According to ML-HSE06+SOC, AlSb/In<sub>0.875</sub>Al<sub>0.125</sub>As<sub>0.0625</sub>P<sub>0.9375</sub> (substrate: InP(001)) (remark: this method failed a lab check) has a ΔE<sub>c</sub> (In<sub>0.875</sub>Al<sub>0.125</sub>As<sub>0.0625</sub>P<sub>0.9375</sub> relative to AlSb) of -0.44 eV.
According to ML-HSE06+SOC, InAs<sub>1−x</sub>Sb<sub>x</sub> (x = 0.1875)/Si<sub>1−x</sub>Ge<sub>x</sub> (x = 0.875) (substrate: InP(001)) (remark: this method failed a lab check) has a ΔE<sub>c</sub> (Si<sub>0.125</sub>Ge<sub>0.875</sub> relative to InAs<sub>0.8125</sub>Sb<sub>0.1875</sub>) of 0.32 eV.
According to ML-HSE06+SOC, In<sub>0.5</sub>Ga<sub>0.5</sub>As<sub>0.9375</sub>Sb<sub>0.0625</sub>/GaAs (substrate: AlAs<sub>0.125</sub>Sb<sub>0.875</sub>(001)) (remark: this method failed a lab check) has a ΔE<sub>c</sub> (GaAs relative to In<sub>0.5</sub>Ga<sub>0.5</sub>As<sub>0.9375</sub>Sb<sub>0.0625</sub>) of 0.13 eV.
At the ML-HSE06+SOC level, InP<sub>1−x</sub>Sb<sub>x</sub> (x = 0.3125)/In<sub>0.25</sub>Al<sub>0.625</sub>Ga<sub>0.125</sub>As<sub>0.3125</sub>Sb<sub>0.6875</sub> (substrate: GaSb(001)) (remark: this method failed a lab check) shows a ΔE<sub>c</sub> (In<sub>0.25</sub>Al<sub>0.625</sub>Ga<sub>0.125</sub>As<sub>0.3125</sub>Sb<sub>0.6875</sub> relative to InP<sub>0.6875</sub>Sb<sub>0.3125</sub>) of 0.78 eV.
At the ML-HSE06+SOC level, Si<sub>1−x</sub>Ge<sub>x</sub> (x = 0.9375)/Si<sub>1−x</sub>Sn<sub>x</sub> (x = 0.0625) (substrate: Si(110)) (remark: this method failed a lab check) shows a ΔE<sub>c</sub> (Si<sub>0.9375</sub>Sn<sub>0.0625</sub> relative to Si<sub>0.0625</sub>Ge<sub>0.9375</sub>) of -0.22 eV.
According to ML-HSE06+SOC, AlP/Al0.125Ga0.875P on GaAs(110) (remark: this method failed a lab check) has a ΔE<sub>c</sub> (Al<sub>0.125</sub>Ga<sub>0.875</sub>P relative to AlP) of 0.31 eV.
According to ML-HSE06+SOC, InP/GaAs<sub>1−x</sub>P<sub>x</sub> (x = 0.3125) (substrate: GaAs(001)) (remark: this method failed a lab check) has a ΔE<sub>c</sub> (GaAs<sub>0.6875</sub>P<sub>0.3125</sub> relative to InP) of 0.31 eV.
At the ML-HSE06+SOC level, AlN/In<sub>0.125</sub>Al<sub>0.375</sub>Ga<sub>0.5</sub>N (substrate: In<sub>0.125</sub>Al<sub>0.875</sub>N(10−10)) (remark: this method failed a lab check) shows a ΔE<sub>c</sub> (In<sub>0.125</sub>Al<sub>0.375</sub>Ga<sub>0.5</sub>N relative to AlN) of -1.22 eV.
At the ML-HSE06+SOC level, Si<sub>1−x</sub>Ge<sub>x</sub> (x = 0.875)/Si<sub>1−x</sub>Ge<sub>x</sub> (x = 0.25) (substrate: Si<sub>0.65625</sub>Ge<sub>0.34375</sub>(001)) (remark: this method failed a lab check) shows a ΔE<sub>c</sub> (Si<sub>0.75</sub>Ge<sub>0.25</sub> relative to Si<sub>0.125</sub>Ge<sub>0.875</sub>) of -0.34 eV.
According to ML-HSE06+SOC, GaAs<sub>1−x</sub>Sb<sub>x</sub> (x = 0.8125)/AlAs<sub>1−x</sub>Sb<sub>x</sub> (x = 0.5) (substrate: GaSb(001)) (remark: this method failed a lab check) has a ΔE<sub>c</sub> (AlAs<sub>0.5</sub>Sb<sub>0.5</sub> relative to GaAs<sub>0.1875</sub>Sb<sub>0.8125</sub>) of 0.36 eV.
At the ML-HSE06+SOC level, Ge/Al<sub>0.75</sub>Ga<sub>0.25</sub>P<sub>0.6875</sub>Sb<sub>0.3125</sub> (substrate: InAs(001)) (remark: this method failed a lab check) shows a ΔE<sub>c</sub> (Al<sub>0.75</sub>Ga<sub>0.25</sub>P<sub>0.6875</sub>Sb<sub>0.3125</sub> relative to Ge) of 0.46 eV.
According to ML-HSE06+SOC, Hg<sub>0.5</sub>Zn<sub>0.3125</sub>Mg<sub>0.1875</sub>Se/In<sub>0.875</sub>Al<sub>0.125</sub>As<sub>0.75</sub>Sb<sub>0.25</sub> (substrate: GaSb(110)) (remark: this method failed a lab check) has a ΔE<sub>c</sub> (In<sub>0.875</sub>Al<sub>0.125</sub>As<sub>0.75</sub>Sb<sub>0.25</sub> relative to Hg<sub>0.5</sub>Zn<sub>0.3125</sub>Mg<sub>0.1875</sub>Se) of 0.26 eV.
At the ML-HSE06+SOC level, ZnS<sub>1−x</sub>Te<sub>x</sub> (x = 0.8125)/Hg<sub>0.375</sub>Cd<sub>0.625</sub>S<sub>0.6875</sub>Te<sub>0.3125</sub> (substrate: InP(001)) (remark: this method failed a lab check) shows a ΔE<sub>c</sub> (Hg<sub>0.375</sub>Cd<sub>0.625</sub>S<sub>0.6875</sub>Te<sub>0.3125</sub> relative to ZnS<sub>0.1875</sub>Te<sub>0.8125</sub>) of -1.44 eV.
According to ML-HSE06+SOC, AlAs/InAs0.125P0.875 on InAs(001) (remark: this method failed a lab check) has a ΔE<sub>c</sub> (InAs<sub>0.125</sub>P<sub>0.875</sub> relative to AlAs) of -0.40 eV.
At the ML-HSE06+SOC level, In<sub>0.5625</sub>Ga<sub>0.4375</sub>As<sub>0.5625</sub>P<sub>0.4375</sub>/GaP<sub>1−x</sub>Sb<sub>x</sub> (x = 0.875) (substrate: In<sub>0.9375</sub>Al<sub>0.0625</sub>As(110)) (remark: this method failed a lab check) shows a ΔE<sub>c</sub> (GaP<sub>0.125</sub>Sb<sub>0.875</sub> relative to In<sub>0.5625</sub>Ga<sub>0.4375</sub>As<sub>0.5625</sub>P<sub>0.4375</sub>) of 0.74 eV.
According to ML-HSE06+SOC, Hg0.5625Cd0.4375S0.375Te0.625/In0.4375Ga0.5625As0.75Sb0.25 on GaSb(110) (remark: this method failed a lab check) has a ΔE<sub>c</sub> (In<sub>0.4375</sub>Ga<sub>0.5625</sub>As<sub>0.75</sub>Sb<sub>0.25</sub> relative to Hg<sub>0.5625</sub>Cd<sub>0.4375</sub>S<sub>0.375</sub>Te<sub>0.625</sub>) of -0.10 eV.
According to ML-HSE06+SOC, Al<sub>0.375</sub>Ga<sub>0.625</sub>P<sub>0.4375</sub>Sb<sub>0.5625</sub>/In<sub>x</sub>Al<sub>1−x</sub>P (x = 0.9375) (substrate: InP(001)) (remark: this method failed a lab check) has a ΔE<sub>c</sub> (In<sub>0.9375</sub>Al<sub>0.0625</sub>P relative to Al<sub>0.375</sub>Ga<sub>0.625</sub>P<sub>0.4375</sub>Sb<sub>0.5625</sub>) of -0.46 eV.
According to ML-HSE06+SOC, Al<sub>x</sub>Ga<sub>1−x</sub>N (x = 0.125)/In<sub>0.125</sub>Al<sub>0.75</sub>Ga<sub>0.125</sub>N (substrate: In<sub>0.125</sub>Ga<sub>0.875</sub>N(0001)) (remark: this method failed a lab check) has a ΔE<sub>c</sub> (In<sub>0.125</sub>Al<sub>0.75</sub>Ga<sub>0.125</sub>N relative to Al<sub>0.125</sub>Ga<sub>0.875</sub>N) of 0.37 eV.
At the ML-HSE06+SOC level, ZnS<sub>1−x</sub>Te<sub>x</sub> (x = 0.4375)/Al<sub>x</sub>Ga<sub>1−x</sub>As (x = 0.4375) (substrate: GaAs(001)) (remark: this method failed a lab check) shows a ΔE<sub>c</sub> (Al<sub>0.4375</sub>Ga<sub>0.5625</sub>As relative to ZnS<sub>0.5625</sub>Te<sub>0.4375</sub>) of 0.05 eV.
According to ML-HSE06+SOC, Al<sub>x</sub>Ga<sub>1−x</sub>As (x = 0.1875)/In<sub>x</sub>Al<sub>1−x</sub>As (x = 0.3125) (substrate: GaAs(001)) (remark: this method failed a lab check) has a ΔE<sub>c</sub> (In<sub>0.3125</sub>Al<sub>0.6875</sub>As relative to Al<sub>0.1875</sub>Ga<sub>0.8125</sub>As) of 0.06 eV.
According to ML-HSE06+SOC, Si<sub>1−x</sub>Sn<sub>x</sub> (x = 0.0625)/Si<sub>1−x</sub>Ge<sub>x</sub> (x = 0.75) (substrate: Ge(001)) (remark: this method failed a lab check) has a ΔE<sub>c</sub> (Si<sub>0.25</sub>Ge<sub>0.75</sub> relative to Si<sub>0.9375</sub>Sn<sub>0.0625</sub>) of 0.56 eV.
According to ML-HSE06+SOC, In<sub>0.1875</sub>Al<sub>0.3125</sub>Ga<sub>0.5</sub>As/In<sub>0.3125</sub>Al<sub>0.125</sub>Ga<sub>0.5625</sub>P (substrate: GaAs(001)) (remark: this method failed a lab check) has a ΔE<sub>c</sub> (In<sub>0.3125</sub>Al<sub>0.125</sub>Ga<sub>0.5625</sub>P relative to In<sub>0.1875</sub>Al<sub>0.3125</sub>Ga<sub>0.5</sub>As) of 0.12 eV.
According to ML-HSE06+SOC, In<sub>x</sub>Al<sub>1−x</sub>As (x = 0.5)/Si<sub>1−x</sub>Sn<sub>x</sub> (x = 0.125) (substrate: GaSb(001)) (remark: this method failed a lab check) has a ΔE<sub>c</sub> (Si<sub>0.875</sub>Sn<sub>0.125</sub> relative to In<sub>0.5</sub>Al<sub>0.5</sub>As) of -0.47 eV.
At the ML-HSE06+SOC level, In<sub>x</sub>Al<sub>1−x</sub>Sb (x = 0.125)/Al<sub>x</sub>Ga<sub>1−x</sub>Sb (x = 0.125) (substrate: GaSb(110)) (remark: this method failed a lab check) shows a ΔE<sub>c</sub> (Al<sub>0.125</sub>Ga<sub>0.875</sub>Sb relative to In<sub>0.125</sub>Al<sub>0.875</sub>Sb) of -0.30 eV.
At the ML-HSE06+SOC level, Ge<sub>1−x</sub>Sn<sub>x</sub> (x = 0.125)/Si<sub>1−x</sub>Ge<sub>x</sub> (x = 0.375) (substrate: Si<sub>0.955</sub>Ge<sub>0.045</sub>(110)) (remark: this method failed a lab check) shows a ΔE<sub>c</sub> (Si<sub>0.625</sub>Ge<sub>0.375</sub> relative to Ge<sub>0.875</sub>Sn<sub>0.125</sub>) of 0.21 eV.
At the ML-HSE06+SOC level, GaAs/Al<sub>0.625</sub>Ga<sub>0.375</sub>As<sub>0.4375</sub>Sb<sub>0.5625</sub> (substrate: GaAs(001)) (remark: this method failed a lab check) shows a ΔE<sub>c</sub> (Al<sub>0.625</sub>Ga<sub>0.375</sub>As<sub>0.4375</sub>Sb<sub>0.5625</sub> relative to GaAs) of 0.18 eV.
According to ML-HSE06+SOC, In0.1875Al0.125Ga0.6875As0.5P0.5/In0.125Al0.875P0.75Sb0.25 on In0.5625Al0.4375P(001) (remark: this method failed a lab check) has a ΔE<sub>c</sub> (In<sub>0.125</sub>Al<sub>0.875</sub>P<sub>0.75</sub>Sb<sub>0.25</sub> relative to In<sub>0.1875</sub>Al<sub>0.125</sub>Ga<sub>0.6875</sub>As<sub>0.5</sub>P<sub>0.5</sub>) of -0.16 eV.
At the ML-HSE06+SOC level, Cd0.875Mg0.125S/Hg0.5Zn0.25Mg0.25Se on MgS0.3125Te0.6875(001) (remark: this method failed a lab check) shows a ΔE<sub>c</sub> (Hg<sub>0.5</sub>Zn<sub>0.25</sub>Mg<sub>0.25</sub>Se relative to Cd<sub>0.875</sub>Mg<sub>0.125</sub>S) of -0.51 eV.
At the ML-HSE06+SOC level, In<sub>0.25</sub>Al<sub>0.6875</sub>Ga<sub>0.0625</sub>N/Al<sub>x</sub>Ga<sub>1−x</sub>N (x = 0.25) (substrate: GaN(10−10)) (remark: this method failed a lab check) shows a ΔE<sub>c</sub> (Al<sub>0.25</sub>Ga<sub>0.75</sub>N relative to In<sub>0.25</sub>Al<sub>0.6875</sub>Ga<sub>0.0625</sub>N) of 0.22 eV.
At the ML-HSE06+SOC level, InAs<sub>1−x</sub>P<sub>x</sub> (x = 0.125)/In<sub>0.4375</sub>Ga<sub>0.5625</sub>As<sub>0.125</sub>Sb<sub>0.875</sub> (substrate: InP(001)) (remark: this method failed a lab check) shows a ΔE<sub>c</sub> (In<sub>0.4375</sub>Ga<sub>0.5625</sub>As<sub>0.125</sub>Sb<sub>0.875</sub> relative to InAs<sub>0.875</sub>P<sub>0.125</sub>) of 0.69 eV.
At the ML-HSE06+SOC level, Al0.75Ga0.25P/Al0.9375Ga0.0625P on AlAs0.5625P0.4375(001) (remark: this method failed a lab check) shows a ΔE<sub>c</sub> (Al<sub>0.9375</sub>Ga<sub>0.0625</sub>P relative to Al<sub>0.75</sub>Ga<sub>0.25</sub>P) of -0.10 eV.
At the ML-HSE06+SOC level, Hg<sub>x</sub>Zn<sub>1−x</sub>Se (x = 0.125)/MgS (substrate: InP(001)) (remark: this method failed a lab check) shows a ΔE<sub>c</sub> (MgS relative to Hg<sub>0.125</sub>Zn<sub>0.875</sub>Se) of 1.06 eV.